Estimated by a model fitted to DFT

- cubic Co$_{3}$O$_{4}$ (110) on tetragonal BAsO$_{4}$ (100): ML-r²SCAN+rVV10 work per unit area to separate the interface into two free surfaces 0.98 J m⁻²
- pyrite-type PtAs$_{2}$ (110) on tetragonal InGaAs$_{2}$ (100) [zincblende (110)]: ML-r²SCAN+rVV10 work per unit area to separate the interface into two free surfaces 1.5 J m⁻²
- hexagonal Pt$_{2}$Si$_{3}$ (0001) on rhombohedral RbPrSe$_{2}$ (10$\bar{1}$4): ML-r²SCAN+rVV10 (remark: this method failed a lab check: work of separation) work per unit area to separate the interface into two free surfaces 0.91 J m⁻²
- hexagonal perovskite Ba$_{5}$Ta$_{4}$O$_{15}$ (0001) on SnSe (010) (Cmcm): ML-r²SCAN+rVV10 work per unit area to separate the interface into two free surfaces 0.42 J m⁻²
- orthorhombic NbB (111) on hexagonal Nb$_{4}$AlC$_{3}$ (0001): ML-r²SCAN+rVV10 work per unit area to separate the interface into two free surfaces 5.04 J m⁻²
- cubic Nb$_{3}$Pt (110) on InSe (0001) (P$\bar{6}$m2): ML-r²SCAN+rVV10 (remark: this method failed a lab check: work of separation) work per unit area to separate the interface into two free surfaces 2.26 J m⁻²
- tetragonal Ta$_{5}$Si$_{3}$ (110) on tetragonal InBi (001): ML-r²SCAN+rVV10 work per unit area to separate the interface into two free surfaces 2.17 J m⁻²
- I4/mmm NbGa3(001) on Fd-3m LuIr2(111): ML-r²SCAN+rVV10 work per unit area to separate the interface into two free surfaces 3.99 J m⁻²
- NaCl-type NdTe (100) on hexagonal VP (10$\bar{1}$0): ML-r²SCAN+rVV10 work per unit area to separate the interface into two free surfaces 1.42 J m⁻²
- tetragonal TiAl (101) on hexagonal Nb$_{3}$S$_{4}$ (10$\bar{1}$0): ML-r²SCAN+rVV10 work per unit area to separate the interface into two free surfaces 2.14 J m⁻²
- tetragonal CoPt (001) on cubic RuAl (100): ML-r²SCAN+rVV10 work per unit area to separate the interface into two free surfaces 4.46 J m⁻²
- hexagonal LiPd (0001) on body-centered cubic Li (110): ML-r²SCAN+rVV10 work per unit area to separate the interface into two free surfaces 2.51 J m⁻²
- α-Al (100) on rhombohedral Pt$_{3}$Te$_{4}$ (0001): ML-r²SCAN+rVV10 work per unit area to separate the interface into two free surfaces 0.84 J m⁻²
- D019 Ti$_{3}$Al (20$\bar{2}$1) on hexagonal PdTe (10$\bar{1}$0): ML-r²SCAN+rVV10 work per unit area to separate the interface into two free surfaces 2.82 J m⁻²
- hexagonal Re (10$\bar{1}$1) on tetragonal TiAlN$_{2}$ (001) [rock salt (100)]: ML-r²SCAN+rVV10 work per unit area to separate the interface into two free surfaces 3.76 J m⁻²
- orthorhombic CoB (210) on NaCl-type HoN (100): ML-r²SCAN+rVV10 (remark: this method failed a lab check: work of separation) work per unit area to separate the interface into two free surfaces 2.07 J m⁻²
- Fm-3m Cs2SnCl6(111) on P63mc CdSe(10-10): ML-r²SCAN+rVV10 work per unit area to separate the interface into two free surfaces 0.21 J m⁻²
- P21/m ZrTe3(001) on R-3m PdCoO2(01-15): ML-r²SCAN+rVV10 work per unit area to separate the interface into two free surfaces 1.29 J m⁻²
- tetragonal Pt$_{2}$Si (101) on cubic Laves phase PrMg$_{2}$ (111): ML-r²SCAN+rVV10 work per unit area to separate the interface into two free surfaces 3.18 J m⁻²
- α-Ta (110) on hexagonal MoS$_{2}$ (0001): ML-r²SCAN+rVV10 (remark: this method failed a lab check: work of separation) work per unit area to separate the interface into two free surfaces 1.84 J m⁻²
- R32 Ni3Se2(10-11) on Fdd2 Y3Ge5(001): ML-r²SCAN+rVV10 work per unit area to separate the interface into two free surfaces 1.48 J m⁻²
- P63/mmc V2AlC(0001) on Pnma Ni3B(010): ML-r²SCAN+rVV10 work per unit area to separate the interface into two free surfaces 5.67 J m⁻²
- cubic BaSe (100) on rhombohedral MgAl$_{2}$Se$_{4}$ (0001): ML-r²SCAN+rVV10 work per unit area to separate the interface into two free surfaces 0.27 J m⁻²
- tetragonal CuAl$_{2}$ (110) on cubic SrMg (110): ML-r²SCAN+rVV10 work per unit area to separate the interface into two free surfaces 1.81 J m⁻²